Surrogate-model predictions for possibly hypothetical materials

We ran ML-HSE06 on SrMn5O6 (space group C2/m) and found that its predicted energy gap including spin-orbit interaction is 2.75 eV.
When BaRh6Sb3Pt (space group P-6m2) is calculated with ML-r²SCAN, the predicted energy gap including spin-orbit interaction is 0.00 eV.
We ran ML-HSE06 on dicesium oxide (Cs2O) (space group Pnma) and found that its predicted energy gap including spin-orbit interaction is 2.81 eV.
We ran ML-HSE06 on SrAc2S4 (space group Pmc21) and found that its predicted energy gap including spin-orbit interaction is 2.80 eV.